Surrogate-model predictions

{"formula": "alpha-Al2O3", "sg": "R-3c", "case": "one Hf atom in place of a host Al atom with a single W atom replacing Al as its nearest neighbour", "xc": "ML-HSE06", "remark": "shallow levels aren't counted", "position of the +1/0 level above the VBM [eV]": 5.59}
{"formula": "zinc-blende ZnSe", "sg": "F-43m", "case": "extra F atom between lattice sites with In substituting for Zn as its nearest neighbour", "xc": "ML-predicted HSE06", "binding energy associated with In_Zn(+1) + F_i(-1) → In_Zn–F_i(0) [eV]": 0.55}
{"formula": "α-quartz SiO2", "case": "interstitial H next to Zn at a site normally held by Si", "xc": "estimated HSE06", "remark": "shallow levels aren't counted", "transition level below conduction band (-1/-3) [eV]": 0.28}
{"formula": "wurtzite AlN", "sg": "P63mc", "case": "Ba_Al-V_N pair", "xc": "ML-HSE06", "binding energy at E_F = the valence band's top [eV]": 1.91}
{"formula": "4H-SiC", "case": "Hf substituting for C and P at a site normally held by C side by side", "xc": "ML-HSE06", "remark": "shallow levels aren't counted", "+3/+2 thermodynamic level (from VBM) [eV]": 0.48}
{"formula": "HfZrO4", "sg": "Pc", "case": "In on Hf's site next to interstitial C, an ordered alloy", "xc": "ML-HSE06", "fixed-charge binding energy (q = +3) [eV]": 1.22}
{"formula": "zinc-blende InP", "case": "O-on-P substitution next to the Na interstitial", "xc": "ML-predicted HSE06", "binding energy for O_P(0) + Na_i(+1) + e⁻ → O_P–Na_i(0) [eV]": 0.55}
{"formula": "2H-WSe2", "case": "N on Se's site next to interstitial F", "xc": "ML-estimated HSE06", "charge-conserving binding energy for N_Se(-1) + F_i(-1) → N_Se–F_i(-2) [eV]": -0.21}